# Estimates from a network trained on simulations for possibly hypothetical materials (not simulated directly)

We ran ML-DFT-r2SCAN on a neutral vacancy on the platinum sublattice (v_{Pt}) in monoclinic VNi6Pt2 (C2/m, monoclinic) (μ_Pt at the Pt-rich limit) and found that its ΔE_f is 2.37 eV.
When Cs4BaSr2GaF14 (P-1) is calculated with ML-DFT-r2SCAN, the conduction-band effective mass is 13.4 m_e.
We ran ML-DFT-HSE06 on YTl2BiTe2O12 (P-31c) and found that its optical permittivity ε_opt is 4.43.
We ran ML-r2SCAN+rVV10 on Os(0001) on Ta2Si(101) (CuAl2 structure) (remark: this method failed a lab check) and found that its work of separation is 5.27 J m⁻².
When Pm-3m Sr3SnO(110) on R-3 CaPtF6(01-12) is calculated with ML-r2SCAN+rVV10 with HSE06 band edges (remark: this method failed a lab check), the Schottky barrier Φ_n is 1.09 eV.
When ZrW2 on Si(001) is calculated with ML-r2SCAN with HSE06 band edges (remark: this method failed a lab check), the Schottky barrier Φ_n is 0.29 eV.
We ran ML-r2SCAN with HSE06 band edges on Ag on Al's site in Ag2AlBS4 (I-4) (remark: further charges may be stable) and found that its (0/−1) level relative to the valence band maximum is 0.97 eV.
We ran ML-DFT-r2SCAN on the (103) surface of BaMn5Si2 (Immm) and found that its work function Φ is 3.41 eV.
We ran ML-DFT-r2SCAN on monoclinic Ti15Co2CuSi6Ge5 (P21/m, monoclinic) and found that its shear elastic modulus is 87 GPa.
We ran ML-DFT-r2SCAN on cubic UNbCrMn (F-43m, cubic) and found that its predicted band gap is 0.00 eV.
When a-Se45Sb29Ge18As8 is calculated with ML-r2SCAN+D3 (remark: a learned potential made the glass), the ΔE_f is -0.09 eV atom⁻¹.
We ran ML-DFT-r2SCAN on a neutral vacancy on the oxygen sublattice (VO) in tetragonal Si2O3Cl2 (I-42d, tetragonal) (μ_O at the O-rich limit) and found that its ΔE_f is 5.22 eV.